Formula & Symmetry & Case & Functional & Remark & Result \\
\hline
BL (ClO)$_2$SO$_4$ & - & - & ML-r2SCAN+rVV10 & this method failed a lab check & reversible work of separation per unit interface area 0.168 J/m2 \\
Ga$_{0.5}$In$_{0.5}$As/Al$_{0.75}$In$_{0.25}$As heterostructure grown on InP(110) & - & - & ML-HSE06+SOC & this method failed a lab check & E$_v$(first layer) - E$_v$(second layer) 0.32 eV \\
Rb$_2$CrBrI$_5$ & Fmm2, No. 42 & - & ML-HSE06 & - & estimated bandgap energy 0.00 eV \\
orthorhombic antiperovskite Sr$_3$SiO (010) with a rhombohedral GeTe (11$\bar{2}$0) overlayer & - & - & ML-r2SCAN+rVV10 & this method failed a lab check & work of separation (WoS) 1.25 J/m2 \\
I41/amd BaCu2O2(001) on F-43m AlAs(111)A, fit 2 & - & - & ML-r2SCAN+rVV10 with HSE06 band edges & - & E$_v$(film) - E$_v$(substrate) -1.01 eV \\
non-crystalline silicon-carbon-hydrogen (29 at.% Si, 42 at.% C and 29 at.% H, 2.592 g/cm3) & - & - & ML-r2SCAN+rVV10 & a learned potential made the glass & formation energy per atom (E$_{form}$) 0.07 eV per atom \\
amorphous Ba2Ga2O5 on GaN & - & - & ML-r2SCAN with hybrid band edges & a learned potential made the glass; this method failed a lab check & conduction band offset (insulator relative to the semiconductor) 1.18 eV \\
Ba$_3$Ga$_2$O$_6$ & I4/mmm, No. 139 & neutral vacancy on the Ba sublattice, Ba-rich & ML-r²SCAN & - & formation enthalpy 8.01 eV \\
PbTi$_{0.5}$Zr$_{0.5}$O$_3$/PbTiO$_3$ heterostructure grown on BaSnO$_3$(001) & - & - & an ML model of a dielectric-dependent hybrid+SOC & this method failed a lab check & E$_c$(second layer) - E$_c$(first layer) -0.68 eV \\
InMoSi4 & P4/mmm & (110) surface & ML-r²SCAN & - & work function φ 4.16 eV \\
Cr & Im-3m & dilute Ru solute & ML-r²SCAN & - & solution energy referenced to the solute's elemental chemical potential 0.41 eV \\
monolayer SnO on Nb2CS2 & - & - & ML-r2SCAN+rVV10 & - & unrelaxed work of separation W$_{sep}$ 0.27 J/m2 \\
β-Ga$_{1.75}$Al$_{0.25}$O$_3$/β-Al$_{1.25}$In$_{0.25}$Ga$_{0.5}$O$_3$ heterostructure grown on β-Al$_{0.5}$In$_{0.25}$Ga$_{1.25}$O$_3$($\bar{2}$01) & - & - & an ML model of a dielectric-dependent hybrid+SOC & this method failed a lab check & E$_v$(first layer) - E$_v$(second layer) 0.13 eV \\
In0.125Al0.875N/In0.0625Al0.9375N on GaN(0001) & - & - & ML-HSE06+SOC & this method failed a lab check & E$_v$(first layer) - E$_v$(second layer) 0.07 eV \\
Y2VOs3As4 & P42/mcm & - & ML-r²SCAN & - & rigidity modulus 59 GPa \\
Cd3Rh on amorphous SiO2 & - & - & ML-r²SCAN & a learned potential made the glass; this method failed a lab check & gate electrode EWF 3.75 eV \\
NbVMo2 & P23 & - & ML-r²SCAN & - & electrical resistivity at 300 K 13.9 μΩ cm \\
non-crystalline In$_{0.27}$Ge$_{0.34}$Se$_{0.39}$ & - & - & ML-r2SCAN with HSE06's shift & a learned potential made the glass; this method failed a lab check & estimated band gap energy by the Tauc method 0.44 eV \\
LaLu3Se6 & P21/m & La migration by the vacancy mechanism, charge: 3, path: the easiest & ML-HSE06 on a learned potential's paths & - & migration energy barrier 1.55 eV \\
TlVO$_3$ & P2$_1$/c, No. 14 & - & ML-GGA-PBEsol & - & estimated bandgap energy 2.50 eV \\
DyMgCl (11$\bar{2}$1) & P$\bar{6}$2m, No. 189 & - & ML-r²SCAN & - & surface energy γ 0.62 J/m2 \\
NaCdAlO$_3$ & C2/c, No. 15 & - & ML-r²SCAN & - & rigidity modulus 38.0 GPa \\
TiW2 & Fd-3m & - & ML-r2SCAN, quasi-harmonic to first order & - & mean linear thermal expansion coefficient at 300 K from r2SCAN 4.4 ×10⁻⁶ K⁻¹ \\
TiIrSb & Pnma & (410) surface & ML-r²SCAN & - & surface energy γ 1.26 J/m2 \\
trigonal Ge$_2$Sb$_2$Te$_5$ (0001) on orthorhombic Ag$_5$SbS$_4$ (110) & - & - & ML-r2SCAN+rVV10 with HSE06 band edges & - & E$_v$(film) - E$_v$(substrate) 1.01 eV \\
Sr$_{0.5}$Pb$_{0.5}$Zr$_{0.75}$Hf$_{0.25}$O$_3$/CaSnO$_3$ heterostructure grown on SrTiO$_3$(001) & - & - & an ML model of a dielectric-dependent hybrid+SOC & this method failed a lab check & E$_c$(second layer) - E$_c$(first layer) -0.55 eV \\
Mg$_{0.9375}$Hg$_{0.0625}$Te/Cd$_{0.3125}$Mg$_{0.6875}$S$_{0.1875}$Te$_{0.8125}$ heterostructure grown on InP$_{0.1875}$Sb$_{0.8125}$(001) & - & - & ML-HSE06+SOC & this method failed a lab check & E$_v$(first layer) - E$_v$(second layer) -0.11 eV \\
non-crystalline silicon tantalum strontium oxynitride (Ta/(Si+Ta+Sr) = 0.3, Sr/(Si+Ta+Sr) = 0.28, N/(N+O) = 0.32) & - & - & an ML model of a learned potential & - & density ρ 4.99 g/cm³ \\
Lu$_2$O$_2$Te & I4/mmm, No. 139 & - & ML-r2SCAN+U & - & B$_0$ 93 GPa \\
BL TaAl$_2$Te$_3$ & - & - & ML-r2SCAN+rVV10 & this method failed a lab check & reversible work of separation per unit interface area 0.292 J/m2 \\
NbTeO$_5$ & P1, No. 1 & - & ML-r²SCAN & without LO-TO splitting & highest phonon wavenumber at q = 0 (without LO–TO splitting) 897 cm-1 \\
Ir in contact with HfSiO$_4$ & - & - & ML-r²SCAN & a learned potential made the glass & unrelaxed work of separation 0.90 J/m2 \\